Rough figures, taken from calculations and perturbed at random.

The table lists the approximate r²SCAN binding energy for S_{O}^× + Ga_{i}^• ⇌ (S_{O}-Ga_{i})^• (energy cost of separating the pair) for a S substitutional on O neighboring a native Ga interstitial in monoclinic gallia as 0.1 eV.
For the binding energy for Ag_{Zn}^× + S_{O}^× ⇌ (Ag_{Zn}-S_{O})^× (energy cost of separating the pair) of an Ag substitutional on Zn neighboring a S substitutional on O in ZnO (zinc(II) oxide), approximate HSE yields 0.4 eV.
The approximate HSE data give the binding energy for Fermi level at the valence band maximum (energy cost of separating the pair) for a Mg substitutional on Ga neighboring Be at an interstitial site in GaN (gallium(III) nitride) as 1.10 eV.
We consider a Zr substitutional on Al neighboring a Zr substitutional on Al in AlN (aluminium nitride), for which the approximate HSE binding energy for Fermi level at the valence band maximum (energy cost of separating the pair) is -0.4 eV.
The approximate r²SCAN data give the binding energy for B_{N}′′ + C_{N}′ ⇌ (B_{N}-C_{N})′′′ (energy cost of separating the pair) for B on N's site next to C on N's site in h-BN (P63/mmc) (remark: B_N–C_N(-3) may not be converged) as about -1.98 eV.
[approximate HSE] The binding energy for Fermi level at the conduction band minimum (energy cost of separating the pair) for O on N's site next to interstitial H in beta-Si3N4 (P63/m) (remark: the host may rearrange around O_N–H_i(-4); some electrons of O_N–H_i(-4) may be the host's own; O_N–H_i(-4) may not be converged; the host may rearrange around O_N(-3); some electrons of O_N(-3) may be the host's own) is about -0.7 eV.
The table lists the approximate HSE binding energy for Fermi level at the conduction band minimum (energy cost of separating the pair) for a Si substitutional on In neighboring a Sn substitutional on In in bixbyite indium sesquioxide as -0.31 eV.
The binding energy for S_{Si}^• + Se_{Si}^× ⇌ (S_{Si}-Se_{Si})^• (energy cost of separating the pair) that approximate r²SCAN assigns to a substitutional S dopant neighboring a substitutional Se dopant in Si (elemental silicon) is about 2.1 eV.
According to approximate PBE0, the binding energy for Al_{La}^× + Vac_{O}^× ⇌ (Al_{La}-Vac_{O})^× (energy cost of separating the pair) for an Al substitutional on La neighboring an O vacancy defect in hexagonal lanthanum(III) oxide (P-3m1) equals about 0.31 eV.
The approximate PBE0 functional places the binding energy for Al_{Si}′ + Cu_{i}^• ⇌ (Al_{Si}-Cu_{i})^× (energy cost of separating the pair) for an Al substitutional on Si neighboring Cu at an interstitial site in α-quartz silicon dioxide (P3_221) at 1.63 eV.
Approximate r²SCAN binding energy for Mn_{Ga}′ + P_{N}^× ⇌ (Mn_{Ga}-P_{N})′ (energy cost of separating the pair) for a Mn substitutional on Ga neighboring a P substitutional on N in GaN (gallium(III) nitride): about 0.2 eV.
The approximate r²SCAN functional places the binding energy for N_{O}′ + Zr_{Ga}^• ⇌ (N_{O}-Zr_{Ga})^× (energy cost of separating the pair) for a N substitutional on O neighboring a Zr substitutional on Ga in β-gallia (C2/m) at 0.04 eV.
For a Ge substitutional on Si neighboring a Mg substitutional on Si in α-quartz silicon dioxide (P3_221) (remark: the host may rearrange around Mg_Si(0)), approximate PBE0 gives the binding energy for Ge_{Si}^× + Mg_{Si}^× ⇌ (Ge_{Si}-Mg_{Si})^× (energy cost of separating the pair) as 0.48 eV.
In the case of an Al substitutional on La neighboring an Al substitutional on La in hexagonal lanthanum(III) oxide, the binding energy for Al_{La}^× + Al_{La}^× ⇌ (Al_{La}-Al_{La})^× (energy cost of separating the pair) from approximate HSE is 0.3 eV.
Using approximate r²SCAN, we find that the binding energy for B_{Si}′ + Be_{Si}′′ ⇌ (B_{Si}-Be_{Si})′′′ (energy cost of separating the pair) for a B substitutional on Si neighboring a Be substitutional on Si in 4H-carborundum is about -1.1 eV.
For the binding energy for Fermi level at the conduction band minimum (energy cost of separating the pair) of a Ga substitutional on Cd neighboring a Na substitutional on Cd in CdTe (cadmium(II) telluride), approximate HSE yields 0.52 eV.
Here the binding energy for Fermi level at the valence band maximum (energy cost of separating the pair) for a substitutional B dopant neighboring Li at an interstitial site in Ge (germanium) is given by approximate HSE as 0.1 eV.
Q: What is the approximate HSE binding energy for Fermi level at the valence band maximum (energy cost of separating the pair) for a B substitutional on Be neighboring a B substitutional on Be in wurtzite beryllia (P6_3mc)? A: about -0.79 eV.
